Estimated by a model fitted to DFT

With surrogate HSE06, we obtain for Lu on Hf's site next to Y on Hf's site in HfO2 [Pca21] (remark: shallow levels aren't counted) a E(+1/0) − E_VBM of 0.48 eV. With surrogate HSE06, we obtain for the Bi_C-Mg_Si pair in 4H-SiC [P63mc] a binding energy of the +1 complex of 2.29 eV. Calculations on a single As atom replacing Si with one Cr atom in an interstitial position as its nearest neighbour in silicon with surrogate HSE06 yield an energy lowering upon pairing, As_Si(+1) + Cr_i(+1) → As_Si–Cr_i(+2) of -0.41 eV. Calculations on the nearest-neighbour pair of the B-on-Si substitution and one N atom in an interstitial position in α-quartz SiO2 with ML-predicted HSE06 (remark: shallow levels aren't counted) yield a -1/-2 thermodynamic level below the CBM of 2.22 eV.